# Learned estimates of DFT results for materials that may not exist

[ML-r2SCAN with HSE06 band edges] ScInN2 (I41/amd, tetragonal), point defect N_In (remark: further charges may be stable): transition level below conduction band (+1/0) = 1.2 eV
[ML-r2SCAN+rVV10 with HSE06 band edges] Ba2GaSiP (P21/m, monoclinic), point defect P_Si (remark: further charges may be stable): transition level below conduction band (+1/0) = 0.0 eV
[ML-DFT-HSE06] Cd3SiO5 (cadmium oxyorthosilicate) (P4/nmm, tetragonal), point defect Cl_O (remark: further charges may be stable): transition level below conduction band (+1/0) = 0.0 eV
[ML-r2SCAN with HSE06 band edges] LaY7S12 (C2/c, monoclinic), point defect V_S (remark: further charges may be stable): transition level below conduction band (+1/0) = 0.2 eV
[ML-DFT-HSE06] Rb3BAs2 (C2/c), B vacancy (remark: further charges may be stable): transition level below conduction band (+1/0) = 1.6 eV
[ML-DFT-HSE06] Li3PO4 (lithium orthophosphate) (Pmn21, orthorhombic), point defect Cu_Li (remark: further charges may be stable): transition level below conduction band (+1/0) = 5.3 eV
[ML-r2SCAN+rVV10 with HSE06 band edges] Sr4SiSe2 (I-42d, tetragonal), point defect Sr_i (remark: further charges may be stable): transition level below conduction band (+1/0) = 0.0 eV
[ML-DD-RSH-CAM] Zn2V2O7 (zinc pyrovanadate) (C2/c, monoclinic), point defect Au_Zn (remark: further charges may be stable): transition level below conduction band (+1/0) = 2.8 eV